Estimates for ideal, clean interfaces

I-42d CdGeAs2(110) on R-3m NaInSe2(11-20)
functional: ML-predicted r²SCAN+rVV10
work of separation: 0.92 J/m²

P4/mmm FePt(101) on Fm-3m Al(111)
functional: ML-predicted r²SCAN+rVV10
work of separation: 3.68 J/m²

tetragonal VNi3(101)/monoclinic YNbO4(010) interface
functional: ML-predicted r²SCAN+rVV10
remark: this method failed a lab check: work of separation
work of separation: 1.81 J/m²

K(110) on an IrO2(101) substrate
functional: ML-predicted r²SCAN+rVV10
remark: this method has passed no lab check, and failed one on pairs that react
work of separation: 1.54 J/m²

cubic Ir(100)/orthorhombic LaAsTe(101) interface
functional: ML-predicted r²SCAN+rVV10
remark: this method failed a lab check: work of separation
work of separation: 2.04 J/m²

tetragonal TeO2(101)/chalcopyrite AgInTe2(001) interface
functional: ML-predicted r²SCAN+rVV10
work of separation: 0.22 J/m²

orthorhombic Ag2SO4(011)/perovskite LaLuO3(100) interface
functional: ML-predicted r²SCAN+rVV10
work of separation: 1.46 J/m²

cubic Mo3Si(100)/cubic LaN(100) interface
functional: ML-predicted r²SCAN+rVV10
remark: this method failed a lab check: work of separation
work of separation: 2.15 J/m²